Estimates for ideal, clean interfaces

ML-r²SCAN+rVV10 run on Pd3S (001) (Cmcm) on a ZrGe2 (021) (Cmcm) substrate finished: work of separation (WoS) = 2.53 J/m2
ML-r²SCAN+rVV10 run on C2/m Nb6C5(021) on Pm-3m MgPd(110) finished: work of separation (WoS) = 2.51 J/m2
ML-r²SCAN+rVV10 run on Rh2P (110) (Fm-3m) on a Pt2Ge3 (100) (Pnma) substrate finished: work of separation (WoS) = 2.61 J/m2
ML-r²SCAN+rVV10 run on YPd3 (100) (Pm-3m) on a LaPt2 (111) (Fd-3m) substrate finished: work of separation (WoS) = 3.49 J/m2
ML-r²SCAN+rVV10 run on P63/mmc Ti3AlC2(0001) on Fm-3m LaH2(111) finished: work of separation (WoS) = 2.1 J/m2
ML-r²SCAN+rVV10 run on HoMg (100) (Pm-3m) on a Ba3GeO (010) (Pnma) substrate (remark: this method failed a lab check: work of separation) finished: work of separation (WoS) = 1.38 J/m2
ML-r²SCAN+rVV10 run on C2/m Pt3Si(11-1) on P63/mmc InGaO3(0001) (remark: this method failed a lab check: work of separation) finished: work of separation (WoS) = 1.5 J/m2
ML-r²SCAN+rVV10 run on Cu (111) (Fm-3m) on a SnSb2Te4 (0001) (R-3m) substrate (remark: this method failed a lab check: work of separation) finished: work of separation (WoS) = 1.18 J/m2